Estimated by a model fitted to DFT

ML-estimated r2SCAN predicts that Ta interstitial, q = 0 in zinc-blende GaSb has a migration energy of 1.37 eV. estimated HSE06 gives P on the O site paired with a O vacancy [+1] in TiO2 (anatase) a migration energy of 2.11 eV. estimated r2SCAN predicts that interstitial Ag atoms with charge +1 in GaN (wurtzite) has a migration barrier of 0.75 eV. surrogate r2SCAN predicts that the -1 state of Sb interstitial in zircon, ZrSiO4 has a diffusion barrier of 0.48 eV. estimated HSE06 predicts that the +1 state of Al on interstitial sites in cuprite Cu2O has a migration barrier of 0.78 eV. ML-estimated HSE06 gives interstitial Sn in charge state 0 in SiC (space group F-43m) (3C) a migration energy of 2.15 eV. ML-predicted HSE06 gives interstitial Ta [+1] in Al2O3 (θ-phase) an energy barrier for diffusion (excluding formation) of 1 eV. surrogate r2SCAN gives substitutional Ti on the Ge sublattice diffusing with a Ge vacancy in the 0 charge state in Ge (diamond-cubic) a migration energy of 1.34 eV. ML-predicted HSE06 gives H migration by the interstitial mechanism in MoS2 (space group P63/mmc) (bulk 2H, charge +1) a hopping barrier for long-range diffusion of 0.58 eV. ML-predicted r2SCAN gives B_int in charge state +1 in fluorite CaF2 an activation energy for migration of 0.9 eV. ML-predicted r2SCAN predicts that N in interstitial configuration with charge +3 in MgO (space group Fm-3m) (rock-salt) has a kinetic barrier to long-range diffusion of 1.19 eV. estimated r2SCAN gives Sc hopping via vacancies in Ag (space group Fm-3m) (fcc, on Ag's site, paired with a vacancy of Ag) a migration energy of 0.69 eV. ML-estimated HSE06 gives diffusing Re interstitials with charge +4 in wurtzite ZnO an energy barrier for diffusion (excluding formation) of 1.46 eV. estimated r2SCAN predicts that interstitial Zr, q = +2 in YF3 (space group Pnma) (orthorhombic) has a long-range migration barrier of 1.71 eV. surrogate r2SCAN gives Li migration by the vacancy mechanism in Ga2O3 (space group C2/m) (β-phase, on Ga's site, paired with a vacancy of Ga, charge -5) a kinetic barrier to long-range diffusion of 1.62 eV. ML-estimated r2SCAN predicts that the -1 state of the P_Y–V_Y complex in bixbyite Y2O3 has a migration barrier of 3.02 eV. ML-r2SCAN predicts that Br_N bound to a nearest-neighbour N vacancy in TiN (space group Fm-3m) (rock-salt) has a long-range migration barrier of 3.5 eV. ML-r2SCAN gives Cr_int [+3] in GaAs (space group F-43m) (zinc-blende) a migration energy of 1.31 eV. ML-estimated r2SCAN gives the +3 state of Fe atom at an interstitial site in HfO2 (polar orthorhombic) an activation energy for migration of 3.01 eV. estimated r2SCAN predicts that Fe atom at an interstitial site carrying total charge +1 in rutile SnO2 has a migration enthalpy of 0.22 eV. estimated r2SCAN gives the +2 state of substitutional Hf on the C sublattice diffusing with a C vacancy in diamond an energy barrier for diffusion (excluding formation) of 7.64 eV. ML-predicted r²SCAN predicts that vanadium hopping between interstitial positions in α-quartz germanium(IV) oxide (q = 0) has a migration barrier of 0.55 eV. ML-estimated HSE06 gives the +1 state of interstitially diffusing F in SiO2 (space group P3221) (α-quartz) an energy barrier for diffusion (excluding formation) of 1.55 eV. ML-estimated r2SCAN predicts that Ta on interstitial sites in charge state +1 in CdTe (space group F-43m) (zinc-blende) has an energy barrier for diffusion (excluding formation) of 1.09 eV. surrogate r2SCAN predicts that Zn_int with charge +3 in SrTiO3 (space group I4/mcm) (tetragonal) has a migration barrier of 1.53 eV. ML-estimated r2SCAN predicts that migration of interstitial Ru in InGaAs2 (space group P-4m2) (ordered zinc-blende, charge 0) has a migration barrier of 0.49 eV. ML-r2SCAN predicts that Mn_W with a neighbouring V_W in W (bcc) has a migration barrier of 1.96 eV. estimated r2SCAN gives diffusing Bi interstitials in charge state +5 in LaAlO3 (space group R-3c) (rhombohedral) a migration barrier of 3.01 eV. ML-predicted r2SCAN predicts that Ti migration by the interstitial mechanism in BAs (space group F-43m) (zinc-blende, charge +3) has a migration barrier of 2.56 eV. ML-predicted r2SCAN gives interstitial Si atoms in charge state 0 in litharge-type SnO an energy barrier for diffusion (excluding formation) of 0.91 eV. surrogate r2SCAN predicts that Mg_i in the +2 charge state in ZnTe (space group F-43m) (zinc-blende) has a migration barrier of 0.78 eV. ML-predicted r2SCAN gives the Sb_Co–V_Co complex in CoSi2 (space group Fm-3m) (fluorite-type) a migration energy of 2.91 eV.